In2ZrLi2S6O in No. 11 / ML-HSE06+D3 / enthalpy of formation: -1.28 eV/atom
MoGe15C8N32 in No. 1 / ML-r²SCAN / enthalpy of formation: -0.02 eV/atom